| compound | method | φ_Bn [eV] |
|---|---|---|
| Fe(110) on AlN(10−10) (wurtzite structure) | ML-r²SCAN+rVV10 with HSE06 band edges | 2.87 |